Estimates for ideal, clean interfaces

| Formula | Method | Remark | Work of separation [J/m²] |
|---|---|---|---|
| film of cubic Th(100) on tetragonal Ta₄N₅(100) | surrogate r2SCAN+rVV10 | - | 3.29 |
| film of TaN(101̄1) (P6̄m2) on trigonal Ta₂C(011̄1) | surrogate r2SCAN+rVV10 | - | 3.96 |
| film of tetragonal Nb₃Si₂(100) on orthorhombic TiSi(001) | surrogate r2SCAN+rVV10 | - | 5.21 |
| film of orthorhombic Y₄C₅(010) on cubic BN(110) | surrogate r2SCAN+rVV10 | this method failed a lab check: work of separation | 2.07 |
| Pm-3m YMg(100) on Pm-3m LuMg(111) | surrogate r2SCAN+rVV10 | - | 1.86 |
| film of tetragonal MoSi₂(110) on cubic Nb(100) | surrogate r2SCAN+rVV10 | - | 4.14 |
| film of tetragonal TeO₂(110) on rhombohedral YI₃(0001) | surrogate r2SCAN+rVV10 | - | 0.21 |
| TiAl(101)/MoC(101̄0) interface | surrogate r2SCAN+rVV10 | this method has passed no lab check, and failed one on pairs that react | 4.8 |
| film of cubic ZrRu(111) on cubic BeTe(111)B | surrogate r2SCAN+rVV10 | this method failed a lab check: work of separation | 2.75 |
| P63/mmc NiSb(0001) on R-3m ScAlCO(01-12) | surrogate r2SCAN+rVV10 | this method failed a lab check: work of separation | 2.01 |
| RuAl(110)/MgCO₃(101̄4) interface | surrogate r2SCAN+rVV10 | this method failed a lab check: a work of adhesion's change between two substrates | 0.56 |
| film of W(100) (Im3̄m) on tetragonal Cu₂CdSnS₄(103) | surrogate r2SCAN+rVV10 | this method failed a lab check: work of separation | 3.29 |
| Pmmm KAuO2(010) on P-3m1 Ba3MgNb2O9(10-12) | surrogate r2SCAN+rVV10 | - | 0.36 |
| film of cubic CaSe(100) on cubic Rb₂Se(110) | surrogate r2SCAN+rVV10 | - | 0.39 |
| Cmcm ScGe(010) on C2/m NbTe2(20-1) | surrogate r2SCAN+rVV10 | - | 1.22 |
| Im-3m Ra(110) on Fm-3m PbTe(110) | surrogate r2SCAN+rVV10 | this method failed a lab check: work of separation | 0.81 |